Estimates, from a fitted model

# ML-estimated band gap [electron-volts]; ML-estimated dielectric constant
Zn0.94Mg0.06SeO5H2 (C2/c) = 4.7 7.3
Rb1.84K0.16TeBr6 = 2.0 9.6
VHfTe3 (vanadium hafnium telluride) (R-3) = 0.04 22.2
P0.96As0.04 = 0.51 11.9
Ba2FeW2O7 (barium iron tungsten oxide) = 0.64 18.3
NaLa2Ta0.7Nb0.3O6 (P2_1/c) = 4.1 23.9
Na0.28Tl0.72AsLi2 = 0.9 23.6
Li4.87Fe0.13TeO6 = 3.2 10.8